Neural-network predictions for known or invented materials (not calculations):

According to ML-r²SCAN+rVV10, a-Y0.87Hf0.08Nb0.05O1.59 (remark: a learned potential made the glass) has a Young's modulus of 116 GPa. According to ML-r²SCAN+rVV10, a-Ta2O5-SrO-MgO (39.1 mol% SrO and 15.9 mol% MgO, balance Ta2O5) (remark: a learned potential made the glass) has a Young's modulus of 80 GPa.